an ML model of a learned potential gives amorphous Ge14S20Sb17Se49 a density of 4.17 g/cm3. an ML model of a learned potential gives amorphous Ge0.43Ta0.31Al0.26OxNy (N/(N+O) = 0.4) a density of 5.32 g/cm3. an ML model of a learned potential gives amorphous Ge25Te75 a density of 5.33 g/cm3. an ML model of a learned potential predicts that amorphous Al0.47Y0.31Ta0.22O1.72 has a density of 5.16 g/cm3. an ML model of a learned potential gives amorphous As23Sb9Te50Se18 a density of 5.35 g/cm3. an ML model of a learned potential predicts that amorphous Ti64Si28Sr8 oxide has a density of 3.66 g/cm3. an ML model of a learned potential gives amorphous Si0.69Ti0.21Y0.1O1.95 a density of 2.70 g/cm3. an ML model of a learned potential gives amorphous Ga14S71Si15 a density of 2.14 g/cm3.